Learned estimates of DFT results:

* As2 Se3 Zn6 (I4̄m2, #119), neutral point defect V_Se, Se-rich: ML-r2SCAN+rVV10 formation energy 3.6 eV
* N6 Ti5 Zn1 (C2/m, #12), neutral point defect V_Ti, Ti-rich: ML-r²SCAN formation energy 2.9 eV
* Cd1 Mo35 N36 (P3m1, #156), neutral point defect V_N, N-rich: ML-r²SCAN formation energy 0.4 eV
* O10 Pb2 Se3 V1 (P2₁/c, #14), neutral point defect v_Pb, Pb-rich: ML-r2SCAN+U formation energy 4.5 eV
* Cd1 K1 Lu1 Se3 (Cmcm, #63), neutral point defect V_Se, Se-rich: ML-r2SCAN+rVV10 formation energy 2.6 eV
* Ba2 O6 Pd1 Ti1 (P4/m, #83), neutral point defect V_O, O-rich: ML-r2SCAN+rVV10 formation energy 1.5 eV
* YScO2(O2) (Cm), neutral O vacancy, O-rich: ML-r²SCAN formation energy 1.3 eV
* Al7 Cu4 Ga3 Ge1 Sn1 (Pm3̄m, #221), neutral point defect V_Ga, Ga-rich: ML-PBEsol formation energy 0.4 eV
* Ir2 S4 Zn1 (C2/m, #12), neutral point defect V_Zn, Zn-rich: ML-r2SCAN+rVV10 formation energy 1.2 eV
* Li2NiS2 (Immm), neutral S vacancy, S-rich: ML-r²SCAN formation energy 2.9 eV
* NiMgSn2 (P-3m1), neutral Sn vacancy, Sn-rich: ML-r2SCAN+rVV10 formation energy 1.6 eV
* La3 N6 V2 (I4/mmm, #139), neutral point defect v_N, N-rich: ML-r²SCAN formation energy 1.7 eV